Surrogate-model predictions

Within estimated HSE06, tellurium in place of one oxygen atom paired with a fluorine interstitial in α-Al2O3 in R-3c is found to have a complex binding energy for total charge +2 of 2.04 eV.

The Cu_i-Cu_i complex in m-HfO2 was studied in ML-predicted HSE06, where its E_B (neutral) equals 1.31 eV.